Rough figures, taken from calculations and perturbed at random.

For the conduction band step from CaPdF6 to AlGaN2 of AlGaN2(100) [wurtzite (11-20)]/CaPdF6(01-12), approximate r2SCAN+rVV10 with HSE06 band edges yields about 2.7 eV.
If you need the conduction band step from Mg3NF3 to MoO3 for Pnma MoO3(100) on Pm-3m Mg3NF3(100), approximate r2SCAN+rVV10 with HSE06 band edges gives about -3.65 eV.
Within the approximate r2SCAN+rVV10 with HSE06 band edges approximation, the conduction band step from AlF3 to LiNbO2 for LiNbO2(0001)/AlF3(10-11) takes the value 0.73 eV.
The conduction band step from Mg4Ta2O9 to TlSbTe2 obtained with approximate r2SCAN+rVV10 with HSE06 band edges for R-3m TlSbTe2(0001) on P-3c1 Mg4Ta2O9(0001) is about -1.55 eV.
Turning to Pm-3m TlBr(100) on I-42m Cu2WS4(001), the approximate r2SCAN+rVV10 with HSE06 band edges conduction band step from Cu2WS4 to TlBr amounts to about 0.87 eV.
With approximate r2SCAN+rVV10 with HSE06 band edges, the conduction band step from BN to Bi2Al4O9 for Bi2Al4O9(010)/cubic BN(110) is -2.25 eV.
